Compound; Symmetry; Theory; Plasma frequency [eV]
SrTiTeSe; R3m, No. 160; ML-r2SCAN+rVV10; 0.59